Estimated by a model fitted to DFT

ML-r²SCAN+rVV10 gives I4/mmm In(110) grown on R-3m Ba2NF(0001) (remark: this method failed a lab check: work of separation) a work of interfacial separation of 0.6 J m⁻².
ML-r²SCAN+rVV10 gives Fddd Ag2SeO4(011) grown on F-43m InAs(110) a work of interfacial separation of 0.9 J m⁻².
ML-r²SCAN+rVV10 gives I41md TaAs(001) grown on P213 OsSi(100) (remark: this method failed a lab check: work of separation) a work of interfacial separation of 5.6 J m⁻².
ML-r²SCAN+rVV10 predicts that R-3 Ba2BiSbO6(10-11) grown on I4/m CsAgO(100) has a work of interfacial separation of 0.7 J m⁻².
ML-r²SCAN+rVV10 gives P63/mmc Ru(0001) on F-43m LiZnN(110) (remark: this method failed a lab check: work of separation) a work of interfacial separation of 2.6 J m⁻².
ML-r²SCAN+rVV10 gives P4/mcc NbTe4(110) grown on R-3m Ba2PCl(10-14) (remark: this method failed a lab check: work of separation) a work of interfacial separation of 0.6 J m⁻².
ML-r²SCAN+rVV10 predicts that Pnma GdScO3(110) grown on Fm-3m Ba2MgWO6(111) has a work of interfacial separation of 1.7 J m⁻².
ML-r²SCAN+rVV10 predicts that I4/mmm ZrH2(101) grown on I4/mmm In(001) has a work of interfacial separation of 1.6 J m⁻².
ML-r²SCAN+rVV10 gives Pm-3m ThRh3(111) grown on Pnma LaYO3(110) (remark: this method failed a lab check: work of separation) a work of interfacial separation of 2 J m⁻².
ML-r²SCAN+rVV10 predicts that Cmcm YSi(010) grown on Pnma PtSi(011) has a work of interfacial separation of 2.3 J m⁻².
ML-r²SCAN+rVV10 gives Pmmn TaNi3(010) grown on P63/mmc RhTe(10-10) a work of interfacial separation of 3 J m⁻².
ML-r²SCAN+rVV10 predicts that Cmcm ZrGe2(001) grown on P63/mmc Os(0001) has a work of interfacial separation of 3.6 J m⁻².
ML-r²SCAN+rVV10 gives Fm-3m HoS(100) on P4/mmm BaNb7O9(001) a work of interfacial separation of 1.5 J m⁻².
ML-r²SCAN+rVV10 predicts that Pm-3m RuAl(110) grown on Fm-3m BaF2(110) (remark: this method failed a lab check: work of separation) has a work of interfacial separation of 0.7 J m⁻².
ML-r²SCAN+rVV10 gives Pm-3m TbMg(110) grown on Pm-3m LaMg(110) a work of interfacial separation of 1.8 J m⁻².
ML-r²SCAN+rVV10 gives Fm-3m Al(111) on P-3m1 MgAl2C2(0001) (remark: this method failed a lab check: work of separation) a work of interfacial separation of 1.3 J m⁻².